A fitted model's guesses:

ML-r2SCAN+rVV10 with HSE06 band edges gives the CeO2(111)/Sr3BiN(100) interface a ΔEv (CeO2 relative to Sr3BiN) of -3.02 eV.

ML-r2SCAN+rVV10 with HSE06 band edges predicts that the La2Si2O7(011)/BaSe3(100) interface has a ΔEv (La2Si2O7 relative to BaSe3) of -1.33 eV.

ML-r2SCAN+rVV10 with HSE06 band edges gives the BAsO4(100)/LaRhO3(100) interface a ΔEv (BAsO4 relative to LaRhO3) of -3.08 eV.

ML-r2SCAN+rVV10 with HSE06 band edges gives the Sb2Se3(100)/Ba2MgWO6(100) interface a ΔEv (Sb2Se3 relative to Ba2MgWO6) of 1.85 eV.